Estimated by a model fitted to DFT

Al2O3 [R-3c], V_O-mediated Se_O diffusion, corundum, q=0 by surrogate HSE06 → migration barrier 4.94 eV
ZnTe [F-43m], Re-for-Zn substitution paired with a Cd-for-Zn substitution by ML-HSE06 (remark: shallow levels aren't counted) → (+1/0) donor level above the valence band 1.16 eV
CaF2 [Fm-3m], V_Ca-mediated As_Ca diffusion, fluorite-type, q=+1 by ML-HSE06 → migration barrier 2.34 eV
diamond-cubic Ge [Fd-3m], Zn on a lattice site paired with Al on a lattice site by surrogate HSE06 (remark: shallow levels aren't counted) → (-1/-2) double acceptor level above the valence band 0.28 eV